Estimates from a network trained on simulations for known or invented materials (not calculations):

Calculations on the V₃B₄(001)/La₂O₂Te(101) interface with ML-r²SCAN+rVV10 (remark: this method failed a lab check) yield a work of separation of 1.43 J/m².
With ML-r²SCAN+rVV10, we obtain for the Ti₅Al₂C₃(0001)/YSb(100) interface (remark: this method failed a lab check) a work of separation of 2.51 J/m².
With ML-r²SCAN+rVV10, we obtain for Fddd InOF(011) on P63/mmc Cr2AlC(10-10) (remark: this method failed a lab check) a work of separation of 1.52 J/m².
With ML-r²SCAN+rVV10, we obtain for C2/m CoGe(110) on Pm-3m Ca3BiN(110) (remark: this method failed a lab check) a work of separation of 1.61 J/m².
With ML-r²SCAN+rVV10, we obtain for Fm-3m MgS(100) on R-3m CuInO2(01-12), fit 2 (remark: this method failed a lab check) a work of separation of 0.81 J/m².
With ML-r²SCAN+rVV10, we obtain for the ZnP₂(001)/NaCl(100) interface (remark: this method failed a lab check) a work of separation of 0.33 J/m².
Calculations on the CuScO₂(101̄0)/FePt(001) interface with ML-r²SCAN+rVV10 (remark: this method failed a lab check) yield a work of separation of 2.02 J/m².
Calculations on P21/m Ir4Si5(100) on Fm-3m TbN(100) with ML-r²SCAN+rVV10 (remark: this method failed a lab check) yield a work of separation of 2.35 J/m².
Calculations on the LuPd(110)/Bi₂Se₃(0001) interface with ML-r²SCAN+rVV10 (remark: this method failed a lab check) yield a work of separation of 1.69 J/m².
With ML-r²SCAN+rVV10, we obtain for the CaO(100)/BAs(110) interface (remark: this method failed a lab check) a work of separation of 0.36 J/m².
With ML-r²SCAN+rVV10, we obtain for the Ir(100)/TiGe₂(111) interface (remark: this method failed a lab check) a work of separation of 4.49 J/m².
Calculations on the AlF₃(101̄1)/Ba₃V₂O₈(0001) interface, lattice match 2 with ML-r²SCAN+rVV10 (remark: this method failed a lab check) yield a work of separation of 0.17 J/m².
Calculations on the SrBi₂O₄(100)/TaB₂(101̄1) interface with ML-r²SCAN+rVV10 (remark: this method failed a lab check) yield a work of separation of 0.73 J/m².
Calculations on the RbLuO₂(101̄4)/Ge(100) interface with ML-r²SCAN+rVV10 (remark: this method failed a lab check) yield a work of separation of 0.89 J/m².
Calculations on the YGe(010)/BeTe(110) interface with ML-r²SCAN+rVV10 (remark: this method failed a lab check) yield a work of separation of 0.92 J/m².
With ML-r²SCAN+rVV10, we obtain for Fd-3m Si(111) on P-3m1 Sb2Te(0001) (remark: this method failed a lab check) a work of separation of 1.17 J/m².
With ML-r²SCAN+rVV10, we obtain for the Na₂PtO₂(001)/La₂O₂Se(011̄1) interface (remark: this method failed a lab check) a work of separation of 0.69 J/m².
With ML-r²SCAN+rVV10, we obtain for the Nd₂O₃(0001)/SrNb₄O₆(001) interface (remark: this method failed a lab check) a work of separation of 1.28 J/m².
With ML-r²SCAN+rVV10, we obtain for Fm-3m CeO2(111) on Fm-3m Rb2PtCl6(111) (remark: this method failed a lab check) a work of separation of 0.33 J/m².
With ML-r²SCAN+rVV10, we obtain for Fm-3m SnTe(100) on Fm-3m ScN(100) (remark: this method failed a lab check) a work of separation of 0.64 J/m².
Calculations on the Cu(111)/WP₂(111) interface with ML-r²SCAN+rVV10 (remark: this method failed a lab check) yield a work of separation of 2.65 J/m².
Calculations on P-3m1 La2O3(0001) on F-43m HoNiSb(110), fit 2 with ML-r²SCAN+rVV10 (remark: this method failed a lab check) yield a work of separation of 1.36 J/m².
With ML-r²SCAN+rVV10, we obtain for the LiNbO₃(112̄0)/CuAlS₂(110) interface (remark: this method failed a lab check) a work of separation of 1.26 J/m².
With ML-r²SCAN+rVV10, we obtain for the tetragonal YSi₂(001)/Yb(110) interface, lattice match 2 (remark: this method failed a lab check) a work of separation of 2.23 J/m².
Calculations on the Sr₂Nb₅O₉(001)/Na₃AgO₂(110) interface with ML-r²SCAN+rVV10 (remark: this method failed a lab check) yield a work of separation of 1.74 J/m².
With ML-r²SCAN+rVV10, we obtain for the TiN(100)/NdTe(100) interface (remark: this method failed a lab check) a work of separation of 0.87 J/m².
Calculations on the NbAs(103)/Sc₂C(011̄1) interface with ML-r²SCAN+rVV10 (remark: this method failed a lab check) yield a work of separation of 2.47 J/m².
With ML-r²SCAN+rVV10, we obtain for Pm-3n Nb3Sn(100) on Fm-3m Pt(111) (remark: this method failed a lab check) a work of separation of 4.96 J/m².
With ML-r²SCAN+rVV10, we obtain for the LiPd(0001)/CuGaS₂(110) interface (remark: this method failed a lab check) a work of separation of 1.63 J/m².
With ML-r²SCAN+rVV10, we obtain for the CdZnTe₂(100) [zincblende (110)]/Ba₂OTe(001) interface (remark: this method failed a lab check) a work of separation of 0.27 J/m².
With ML-r²SCAN+rVV10, we obtain for the NbBO₄(110)/BaHBr(101) interface (remark: this method failed a lab check) a work of separation of 0.69 J/m².
With ML-r²SCAN+rVV10, we obtain for the CdF₂(111)/CdSnP₂(101) interface (remark: this method failed a lab check) a work of separation of 0.58 J/m².